Estimated by a model fitted to DFT

compound & symmetry & system & method & result \\
\hline
BN & F-43m & interstitial fluorine beside beryllium on the boron site & ML-predicted HSE06 & defect-pair binding energy for Be_B(-1) + F_i(+1) → Be_B–F_i(0) 1.71 eV \\
wurtzite AlN & P63mc & Y-on-Al substitution as a nearest neighbour of interstitial O & ML-predicted HSE06 & binding energy of the pair in charge state -2 0.8 eV \\